Neural-network predictions for real and hypothetical materials (not calculations)

Q: What does an ML model of a learned potential give for a-Se₈₁S₁₃Ga₆?
A: The mass density is 3.9 g/cm3.

Task: estimate the ML-r2SCAN+rVV10 result for bilayer LaAsSe4 (remark: this method failed a lab check).
Answer: interlayer separation energy 0.28 J/m²

Task: estimate the ML-DFT (r2SCAN) result for the (012) surface of Nb3VCrSiIr6 (P2/m).
Answer: vacuum work function 4.5 eV

Q: What does ML-r2SCAN+rVV10 with HSE06 band edges give for P-3m1 MgBr2(0001) on P21/c Pb2O3(10-1)?
A: The valence band step from Pb₂O₃ to MgBr₂ is -1.6 eV.

Q: What does ML-r2SCANh give for La3Ac5O12 (Ia-3d)?
A: The high-frequency dielectric constant is 3.7.

Q: What does ML-DFT (r2SCAN) give for the FeW/amorphous ZrO₂ interface, interfacial oxygen 2 nm⁻² (remark: a learned potential made the glass; this method failed a lab check)?
A: The effective metal work function is 4.2 eV.

Task: estimate the ML-DFT (r2SCAN) result for Sr₂Lu₃GaO₈ (strontium lutetium gallium oxide) (#62).
Answer: estimated bandgap 3.9 eV

Q: What does ML-r2SCAN+rVV10 give for Pbam Ru5Si3(010) on I4/mmm In(101) (remark: this method failed a lab check)?
A: The work of interfacial separation is 2.6 J/m².

Q: What does an ML model of a dielectric-dependent hybrid with spin–orbit coupling give for β-Al0.75Ga1.25O3/β-Al0.5In0.5GaO3 on β-Al1.5In0.25Ga0.25O3(010) (remark: this method failed a lab check)?
A: The valence band step from β-Al₀.₅In₀.₅GaO₃ to β-Al₀.₇₅Ga₁.₂₅O₃ is -0.3 eV.

Q: What does ML-r2SCAN+rVV10 give for Cs₂TeI₄Br₂ (#139)?
A: The hole effective mass m_p* is 1.0 m_e.

Task: estimate the ML-r2SCAN+rVV10 result for a-Se₈₆Ge₁₀In₄ (remark: a learned potential made the glass).
Answer: mass density 4.3 g/cm3

Q: What does ML-r2SCAN+rVV10 with HSE06 band edges give for Pm-3m TlBr(110) on Fm-3m KBr(110), fit 3?
A: The valence band step from KBr to TlBr is 1.2 eV.